Values estimated by a neural network for possibly hypothetical materials (not calculations)

K2Pd3Se4 [Fddd, no. 70], N on the Se site (N_{Se}) | ML-r2SCAN+rVV10 with HSE06 band edges (remark: further charges may be stable) | (0/-1) acceptor level above the valence band 1.0 eV